Machine-learning estimates, not calculations

Task: estimate the ML-r2SCAN+rVV10 result for orthorhombic PdSi(101)/tetragonal Hf2Si(211).
Answer: work of separation (WoS) 3.23 J/m²

Task: estimate the ML-r2SCAN+rVV10 result for orthorhombic Bi2MoO6(120)/cubic AlAs(110).
Answer: work of separation (WoS) 1.06 J/m²

Task: estimate the ML-r2SCAN+rVV10 result for F-43m NbRuSb(110) on Fd-3m La2Zr2O7(110).
Answer: work of separation (WoS) 1.26 J/m²

Task: estimate the ML-r2SCAN+rVV10 result for P-3m1 HfS2(0001) on P21/c TlAsS2(001).
Answer: work of separation (WoS) 0.31 J/m²

Task: estimate the ML-r2SCAN+rVV10 result for Pm-3m ThTe(100) on Fd-3m LuRh2(110).
Answer: work of separation (WoS) 4.76 J/m²

Q: What does ML-r2SCAN+rVV10 give for Fm-3m DyH2(110) on C2/m Hf2Te(100)?
A: The work of separation (WoS) is 1.47 J/m².

Q: What does ML-r2SCAN+rVV10 give for Fe(110) on top of Re-ended ReB2(0001) (rhenium diboride type) (remark: this method has passed no lab check, and failed one on pairs that react)?
A: The interfacial cleavage energy is 5.41 J/m².

Task: estimate the ML-r2SCAN+rVV10 result for cubic CoAl(100)/cubic Co2MnSi(211).
Answer: work of separation (WoS) 4.81 J/m²

Task: estimate the ML-r2SCAN+rVV10 result for orthorhombic CaCl2(010)/orthorhombic Sn2S3(001).
Answer: work of separation (WoS) 0.2 J/m²

Task: estimate the ML-r2SCAN+rVV10 result for P4/mmm FePt(101) on P4/mmm CoPt(001).
Answer: work of separation (WoS) 4.51 J/m²

Q: What does ML-r2SCAN+rVV10 give for Li(110) on top of TiAl-ended Ti3AlN(001) (antiperovskite type) (remark: this method has passed no lab check, and failed one on pairs that react)?
A: The interfacial cleavage energy is 1.7 J/m².

Task: estimate the ML-r2SCAN+rVV10 result for cubic KCl(100)/cubic KI(100).
Answer: work of separation (WoS) 0.18 J/m²

Task: estimate the ML-r2SCAN+rVV10 result for Pm-3m SrZrO3(110) on Fd-3m Ca2Nb2O7(110).
Answer: work of separation (WoS) 1.22 J/m²

Task: estimate the ML-r2SCAN+rVV10 result for Fm-3m SnTe(100) on Fm-3m KBr(100).
Answer: work of separation (WoS) 0.34 J/m²

Q: What does ML-r2SCAN+rVV10 give for orthorhombic ZrSi(010)/cubic ScSb(100)?
A: The work of separation (WoS) is 1.27 J/m².

Q: What does ML-r2SCAN+rVV10 give for Fm-3m PbTe(100) on Pnma YF3(010)?
A: The work of separation (WoS) is 0.24 J/m².